## CaMg₃In₈ (P3m1, #156)
ML-r²SCAN results
unscreened plasma frequency: 5.3 eV